Learned estimates of DFT results for materials that may not exist (not first-principles results)

Mo(110) on NaTaO3(001) (orthorhombic perovskite type)
functional: ML-r2SCAN+rVV10
remark: this method failed a lab check
work of separation: 1.9 J/m^2